CdNbO2(SeO3)F (space group Pbca, No. 61), V_O center | ML-DFT-HSE06 (remark: further charges may be stable) | (+1/0) thermodynamic transition level above the valence band edge 2.78 eV
Mg on amorphous Al2O3 with 2 O/nm² between them | ML-DFT-r2SCAN (remark: a learned potential made the glass; this method failed a lab check) | effective metal work function 3.27 eV
melt-quenched amorphous Si80N14O6 (2.066 g/cm3) | ML-r²SCAN+rVV10 (remark: a learned potential made the glass) | energy of formation -0.18 eV per atom
melt-quenched amorphous (TeO2)0.551(ZrO2)0.347(GeO2)0.082(Bi2O3)0.02 | ML-r²SCAN+rVV10 (remark: a learned potential made the glass) | mass per unit volume 5.34 g cm⁻³
Mg0.5Lu0.5O0.76N0.33 gate dielectric on 4H-SiC | ML-r²SCAN with hybrid band edges (remark: a learned potential made the glass; this method failed a lab check) | conduction-band offset ΔE_c (Mg0.5Lu0.5O0.76N0.33 minus 4H-SiC) -0.46 eV
K3Bi2ScS6 (space group P-3m1), at 300 K | ML-r²SCAN+rVV10 | lattice contribution to thermal conductivity in the isotopically pure limit 1.97 W/mK
Ce16Cu2Zr3O40 (space group P-4, No. 81) | ML-DFT-r2SCAN | average electron effective mass 31 m0
HfOBr in bilayer form | ML-r²SCAN+rVV10 (remark: this method failed a lab check) | separation energy per unit area 0.253 J/m²